Machine-learning estimates for possibly hypothetical materials (not calculations):

We ran an ML model of a dielectric-dependent hybrid + spin-orbit coupling on KNbO3/Ba0.5Pb0.5Zr0.75Ti0.25O3 on SrSnO3(001) (remark: this method failed a lab check) and found that its CBM of Ba<sub>0.5</sub>Pb<sub>0.5</sub>Zr<sub>0.75</sub>Ti<sub>0.25</sub>O<sub>3</sub> relative to KNbO<sub>3</sub> is 1.21 eV.